Estimates only: a machine-learned model predicted what each named method would give, and no value below is a calculation or measurement. Some random noise has been added.

The segregation energy (negative when the best interface site is more stable than a site inside the semiconductor) for an interface between amorphous Ta0.8B0.2O2.3 and Si3Ge(001) containing the Ti_i defect (remark: an idealized interface; a learned potential made the glass), according to surrogate r2SCAN, is about -1.07 eV.
For an interstitial Cl atom held at a vacancy decorated with three Si on adjacent substitutional sites in germanium, the surrogate HSE06 capture energy (drop in energy on adding one neutral interstitial to the neutral cluster) is about 2.82 eV.
For the interface segregation energy of an interstitial Cr atom sitting between the HfSi film and the SiGe(001) surface (remark: an idealized interface), surrogate r2SCAN yields -2.7 eV.
For the 1NN complex of the Mo interstitial with a single Co interstitial in germanium, surrogate HSE06 gives the pair binding energy (neutral charge states, negative if unbound) as about 1.7 eV.
The surrogate r2SCAN value of the relaxed separation energy per unit area for W(110) on rock salt-type TiN(110) with O at an areal density of 5.9 nm^-2 where the two meet (remark: not checked against measurements) is 1.1 J/m2.
The surrogate r2SCAN number for the interfacial segregation energy (energy at the preferred interface site, taking the semiconductor interior as zero) of one Cu atom in an interstitial position in the interfacial region of RhGe/Si(001) (remark: an idealized interface) is -1.4 eV.
At the surrogate HSE06 level, the neutral-state binding energy for the Ni_i defect in the first coordination shell of substitutional Re on the Zn site in ZnS (F-43m) is 1.49 eV.
Our surrogate r2SCAN estimate of the segregation energy (final minus initial energy as the dopant leaves the semiconductor interior for the best interface site) for the Ga-on-Si substitution at the Si(001) face beneath a layer of amorphous Zr0.7La0.3O1.85 (remark: an idealized interface; a learned potential made the glass) is -0.33 eV.
The surrogate HSE06 binding energy for Ni on the Si sublattice and the Si vacancy on neighbouring sites in 4H-SiC (remark: all defects neutral) is 1.1 eV.
The surrogate HSE06 number for the full dissociation energy (cost of separating the cluster into a vacancy and individual dopants, all neutral) of a dopant-vacancy complex of composition ZnCV in silicon is 2.4 eV.
